Rough figures, taken from calculations and perturbed at random.

As for V_O–V_O in α-Al2O3 (R-3c), the charge-state transition level (2+/+) under the CBM with approximate HSE06 hybrid DFT comes out at 4.60 eV.
Applied to Ta_Hf–Y_Hf in ZrHfO4 (Pc, atomically ordered alloy), approximate HSE06 hybrid DFT gives the charge-state transition level (+/0) under the CBM as about 4.80 eV.
For Sn_Hf–Ta_Hf in monoclinic HfO2 (remark: some electrons of Sn_Hf–Ta_Hf(-2) may be the host's own), the charge-state transition level (-/2-) under the CBM expected from approximate HSE06 hybrid DFT is about 0.77 eV.
Entry for Mn_Al in AlN: approximate HSE06 hybrid DFT charge-state transition level (0/-) under the CBM = 3.34 eV.
Q: What is the approximate HSE06 hybrid DFT charge-state transition level (+/-) under the CBM for Na_Sn–V_O in alpha-SnO (remark: at or just beyond a band edge in HSE06)? A: 0.0 eV.
In this work, the charge-state transition level (2+/+) under the CBM for V_Zr–H_i in ZrSiO4 (I4_1/amd) (remark: the host may rearrange around v_Zr–H_i(+2); a lower state of v_Zr–H_i(+2) may be missing; the host may rearrange around v_Zr–H_i(+1)) at the approximate HSE06 hybrid DFT level is about 5.70 eV.
Note on C_Si–Cl_C in 4H-SiC (remark: C_Si–Cl_C(-1) can rearrange into a lower defect; C_Si–Cl_C can rearrange into a lower defect): charge-state transition level (0/-) under the CBM with approximate HSE06 hybrid DFT is 0.49 eV.
Result for Cl_O–V_O in monoclinic ZrO2, approximate HSE06 hybrid DFT level, charge-state transition level (0/-) under the CBM: about 0.03 eV.
Based on approximate HSE06 hybrid DFT, the charge-state transition level (2+/0) under the CBM for Ga on Mg's site next to interstitial H in MgO (Fm-3m) is estimated at 2.32 eV.
For Mg_Hf–S_O in monoclinic HfO2, we find the approximate HSE06 hybrid DFT charge-state transition level (0/2-) under the CBM to be 3.09 eV.
Next is C on O's site next to Zn on In's site in bixbyite In2O3 (Ia-3) (remark: C_O–Zn_In(+5) may not be converged), where approximate HSE06 hybrid DFT puts the charge-state transition level (5+/3+) under the CBM at about 0.47 eV.
Approximate HSE06 hybrid DFT predicts the charge-state transition level (-/2-) under the CBM for Be_Ga–V_Ga in CuAu-I ordered GaInAs2 (P-4m2, atomically ordered alloy) (remark: Be_Ga–v_Ga(-1) can rearrange into a lower defect; Be_Ga–v_Ga can rearrange into a lower defect) to be about 0.7 eV.
We consider C_O–V_O in bixbyite In2O3 (Ia-3) (remark: C_O–v_O(+8) may not be converged; C_O–v_O(+6) may not be converged; the host may rearrange around C_O–v_O(+8)), for which the approximate HSE06 hybrid DFT charge-state transition level (8+/6+) under the CBM is about 1.9 eV.
Estimated charge-state transition level (0/2-) under the CBM for Ca_Zr–Si_Zr in monoclinic ZrO2 (remark: the host may rearrange around Ca_Zr–Si_Zr(0)) (approximate HSE06 hybrid DFT): about 3.5 eV.
The value we adopt for the approximate HSE06 hybrid DFT charge-state transition level (-/3-) under the CBM of V_Hf–H_i in ZrHfO4 (Pc, atomically ordered alloy) is 3.66 eV.
Approximate HSE06 hybrid DFT | Sr_Hf–Ta_Hf in HfO2 (Pca2_1) (remark: some electrons of Sr_Hf–Ta_Hf(-6) may be the host's own; Sr_Hf–Ta_Hf(-6) may not be converged; Sr_Hf–Ta_Hf(-7) may not be converged; some electrons of Sr_Hf–Ta_Hf(-7) may be the host's own) | charge-state transition level (6-/7-) under the CBM | -0.19 eV
Density functional theory with approximate HSE06 hybrid DFT puts the charge-state transition level (0/2-) under the CBM for C on Si's site next to Hf on Si's site in alpha-quartz SiO2 (P3221) (remark: C_Si–Hf_Si(-2) can rearrange into a lower defect; C_Si–Hf_Si(-2) has rearranged away from the named sites; the host may rearrange around C_Si–Hf_Si(-2); C_Si–Hf_Si can rearrange into a lower defect) at about 1.1 eV.
